Machine-learning estimates, not calculations

With surrogate r²SCAN+rVV10, we obtain for R-3m KHoS2(10-14) on F-43m TaRuSb(110) a work of separation of 1.14 J m⁻².

Calculations on rhombohedral CaPdF6(01-12) covered by orthorhombic V3B4(001) with surrogate r²SCAN+rVV10 (remark: this method failed a lab check: work of separation) yield a work of separation of 5 J m⁻².

Calculations on Fd-3m Si(110) on Pnnm FeP2(010) with surrogate r²SCAN+rVV10 yield a work of separation of 2.26 J m⁻².

Calculations on P-3m1 CaMg2As2(10-11) on P21/m TiS3(001) with surrogate r²SCAN+rVV10 yield a work of separation of 0.5 J m⁻².

With surrogate r²SCAN+rVV10, we obtain for trigonal Ti2O(01-11) covered by cubic TmAu(100) a work of separation of 2.77 J m⁻².

With surrogate r²SCAN+rVV10, we obtain for Fd-3m SrPd2(111) on R-3m HgIn(01-12) a work of separation of 2.09 J m⁻².

With surrogate r²SCAN+rVV10, we obtain for body-centered cubic Nb(110) covered by tetragonal NbTe4(111) a work of separation of 2.56 J m⁻².

With surrogate r²SCAN+rVV10, we obtain for rhombohedral BiI3(01-12) covered by cubic ZrIr3(100) (remark: this method failed a lab check: work of separation) a work of separation of 1.95 J m⁻².